- strontium manganese oxide (SrMn2O4) (space group Cm, monoclinic): ML-r²SCAN+U shear modulus 54 GPa
- NbCu5Ga4 (space group P4/mmm): ML-r²SCAN shear modulus 45.7 GPa
- Be2Si2SbP3 (space group C2/c, monoclinic): ML-r²SCAN shear modulus 65 GPa
- rhodium bismuth antimonide (RhBiSb) (space group P21/c, monoclinic): ML-r²SCAN shear modulus 57 GPa
- Tl5Ta10P2I (space group Pm, monoclinic): ML-r²SCAN+rVV10 shear modulus 35.9 GPa
- silver copper fluoride (AgCu2F5) (space group P21/m, monoclinic): ML-r²SCAN+U shear modulus 19.2 GPa
- Rb2H2Cl3F (space group Fmm2, orthorhombic): ML-r²SCAN shear modulus 5.7 GPa
- AlAuPd2Sc3Sb2 (space group P-4, tetragonal): ML-r²SCAN shear modulus 48.1 GPa
- SbPSe (space group Pca21): ML-r²SCAN shear modulus 10.9 GPa
- Dy-Hf-Ru compound DyHf3Ru2 (space group Pmc21, orthorhombic): ML-r²SCAN shear modulus 39.2 GPa
- ThY2SiON4 (space group Pca21, orthorhombic): ML-r²SCAN shear modulus 91 GPa
- FeScRb2Si2O8 (space group P21, monoclinic): ML-r²SCAN+U shear modulus 37.3 GPa